A fitted model's guesses for real and hypothetical materials (not calculations)

ML-DFT (r2SCAN) predicts that Zr<sub>3</sub>N<sub>4</sub> [Pc, monoclinic] has an electronic permittivity of 9.9.
ML-r2SCAN+rVV10 with HSE06 band edges predicts that Tm<sub>2</sub>O<sub>2</sub>S(0001)/BaSnO<sub>3</sub>(100), fit 2 (remark: 4f levels left out) has a valence offset (film less substrate) of 1.39 eV.
ML-DFT (r2SCAN) gives Ru<sub>8</sub>Nb<sub>3</sub>MgY<sub>24</sub> [P4<sub>2</sub>/mnm, tetragonal] (remark: without LO-TO splitting) a highest zone-center phonon frequency of 221 cm⁻¹.
ML-r2SCAN+rVV10 gives Zn2GaSbN4 [Pmn21] a bulk modulus of 168 GPa.